Machine-learning estimates, not calculations

[ML-HSE06] m-ZrO2, nearest-neighbour configuration of the Ba-on-Zr substitution and the Ca_Zr substitutional defect (remark: shallow levels aren't counted): 0/-2 charge-state transition energy above the VBM = 1.53 eV
[ML-predicted HSE06] m-HfO2, single Se atom replacing O and one Y atom in place of a host Hf atom on neighbouring sites: complex binding energy, Se_O(+2) + Y_Hf(-1) → Se_O–Y_Hf(+1) = 0.75 eV
[ML-estimated HSE06] zinc-blende ZnSe [F-43m], Al on Zn's site next to Sn on Zn's site (remark: shallow levels aren't counted): thermodynamic +3/+1 level above the valence band = 1.22 eV
[ML-estimated HSE06] InGaZnO4 [P2/m], first-neighbour pair formed by a single Te atom replacing O and I on the O sublattice, an ordered alloy: pair binding energy at total charge +1 = 0.22 eV
[ML-estimated HSE06] zircon, ZrSiO4, Ta_Si substitution paired with Y at a Zr site (remark: shallow levels aren't counted): transition level above valence band (-1/-2) = 5.85 eV
[surrogate HSE06] corundum (Al2O3), Nb on Al's site next to Sn on Al's site (remark: shallow levels aren't counted): thermodynamic +1/0 level above the valence band = 5.37 eV
[surrogate HSE06] beta-Ga2O3 [C2/m], Ge at a site normally held by Ga paired with C substituting for Ga at nearest-neighbour distance (remark: shallow levels aren't counted): transition level above valence band (+2/0) = 3.93 eV
[ML-estimated r2SCAN] Y2O3 [Ia-3], Cu migration by the interstitial mechanism, bixbyite, charge +2: activation energy for migration = 0.83 eV
[ML-predicted HSE06] Ge, F_Ge–V_Ge pair carrying total charge -1, diamond-cubic: migration barrier = 1.71 eV
[surrogate HSE06] 2H-AlN, Mg replacing an Al atom paired with interstitial Cl: neutral complex dissociation energy = 3.61 eV
[ML-estimated HSE06] Hf0.5Zr0.5O2 in hafnia's polar orthorhombic form, with Hf and Zr in alternate (001) planes, nearest-neighbour configuration of the Co interstitial and one Na atom in place of a host Zr atom (remark: shallow levels aren't counted): -1/-2 ionization level above the VBM = 3.43 eV
[estimated HSE06] bulk 2H-WSe2, complex of Mo substituting for W and Li substituting for W at nearest-neighbour separation: energy gain upon Li_W(-2) + Mo_W(0) → Li_W–Mo_W(-2) = 0.05 eV
[ML-predicted r2SCAN] SrTiO3, Cl on the O site paired with a O vacancy in charge state +1, tetragonal: migration enthalpy = 2.77 eV
[surrogate HSE06] cubic GaP, single Si atom replacing Ga and Sr substituting for Ga on neighbouring sites (remark: shallow levels aren't counted): ε(+1/0) − E_V = 0.03 eV
[ML-predicted HSE06] diamond, Bi at a site normally held by C adjacent to Si on the C sublattice: energy released by the reaction Bi_C(0) + Si_C(0) → Bi_C–Si_C(0) = -1.35 eV
[surrogate HSE06] hexagonal La2O3, one As atom in place of a host O atom next to C at a site normally held by O (remark: shallow levels aren't counted): energy of the +8/+7 transition above the valence band top = 0.94 eV